According to an ML model of the study of adsorption in HSE06+D4 (starting from r2SCAN's structures), the GaLiNa₂P₂ (310) surface [Ibam] has a HSE06+D4 adsorption energy of hydrogen of 0.3 eV.
At the ML-r2SCAN+rVV10 with HSE06 band edges level, the single-layer HfSe$_2$/WSi$_2$(110) interface (remark: this method failed a lab check) shows an E$_c$ − E$_F$ at the interface of 0.2 eV.
According to an ML model of the study of a defect (r2SCAN+rVV10, against HSE06's band edges), Tl on the Sb site in SbAsS$_3$ [Pnma] (remark: further charges may be stable) has an energy of formation of the defect with the Fermi energy at the gap centre, in the growth limit that favours it of 0.3 eV.
According to an ML model of the study of adsorption in HSE06 (starting from r2SCAN's structures), the (210) surface of TbPd2Si [Pnma] has an energy of adsorption of OH from the Heyd–Scuseria–Ernzerhof (HSE06) functional of -1.5 eV.